The following values are all machine-learning estimates of the named functional's results, rather than calculations or measurements. Some random noise has been added.

The value we adopt for the ML-estimated HSE06 binding energy (positive if they attract) (between neutral defects) of a vacancy on the zinc sublattice next to a lanthanum-for-zinc substitution in ZnTe (F-43m, no. 216) is about 2.1 eV.
What does ML-estimated r2SCAN+rVV10 give for the separation energy per unit area (after relaxation, impurity kept on the side that minimizes the energy) of an interface holding 10.1 atoms/nm² of oxygen between AgMg(110) and Si-terminated Ti3SiC2(0001) (remark: this method has passed no lab check, and failed one on pairs that react)? about 2.1 J m-2.
ML-estimated HSE06 predicts the binding energy E_b (> 0 is attractive) for neutral defects for C_Y-Zr_i in cubic Y2O3 to be about 6.85 eV.
The interfacial segregation energy (energy at the preferred interface site, taking the semiconductor interior as zero) for the Nb3Sn/Si(001) interface with a single aluminum atom replacing Si (remark: an idealized interface), according to ML-estimated r²SCAN, is -1.4 eV.
The ML-estimated HSE06 number for the interstitial binding energy (relative to the existing neutral cluster and a distant neutral interstitial, positive if bound) of an extra hafnium atom between lattice sites trapped by a monovacancy with three Bi substituted in its first shell in α-germanium is 1.1 eV.
According to ML-estimated r²SCAN, the dopant segregation energy (best interface site relative to the semiconductor interior, negative if the interface is preferred) for tin substituting for Si at the interface of V3B2 (relaxed from COD 1510850) on Si(111) (remark: an idealized interface) equals about -0.56 eV.
The predicted Eb for neutral defects (positive means attraction) for the Al_i–Ni_Ge complex in diamond-cubic germanium (Fd-3m, cubic), using ML-estimated HSE06, is 2.30 eV.
Modelling Ag on Si's site next to interstitial B in zinc-blende SiGe (F-43m, an ordered alloy) with ML-estimated HSE06, one finds that the binding energy (positive if they attract) (between neutral defects) is about 2.79 eV.
Density functional theory with ML-estimated r²SCAN puts the interface segregation energy (referenced to the dopant inside the semiconductor, negative if the best interface site attracts it) for a single beryllium atom replacing Si at the plane of contact between Ag (fcc) and SiGe(001) (remark: an idealized interface) at -0.57 eV.
ML-estimated HSE06 binding energy (positive if they attract) (between neutral defects) for a vacancy of Ca next to Au on Ca's site in CaF2 (Fm-3m): about 1.6 eV.
Property: segregation energy (minimum dopant energy over interface sites minus its energy within the semiconductor); system: the W_i defect at the interface that Si(001) forms with TiPt3 (remark: an idealized interface); ML-estimated r²SCAN value: about -1.54 eV.
Estimated work of separation (relaxed, with the impurity staying on whichever surface gives the lower energy) for the interface between Ni(111) and Hf-terminated SrHfO3(101) containing sulfur at an areal density of 9.8 nm^-2 (remark: not checked against measurements) (ML-estimated r²SCAN): 0.1 J m-2.
The value we adopt for the ML-estimated HSE06 complex binding energy (positive = bound) for neutral pair from neutral constituents of a Te_Ge-Zn_i pair in diamond-cubic Ge (Fd-3m, no. 227) is 0.9 eV.
The ML-estimated HSE06 result for the binding energy for neutral pair from neutral constituents (energy cost of separating the pair) of the Na<sub>i</sub>–Mn<sub>i</sub> pair in germanium is 1.0 eV.
For the segregation energy (minimum dopant energy over interface sites minus its energy within the semiconductor) for the TiAl3/Ge(001) heterointerface hosting a single aluminum interstitial (remark: an idealized interface), the ML-estimated r²SCAN value is about -2.05 eV.
